* TbDy3Al8 [R3m, #160]: ML-r²SCAN elastic shear modulus 67 GPa
* LaCu6Ge2 [P4/mmm, #123]: ML-LDA elastic shear modulus 53 GPa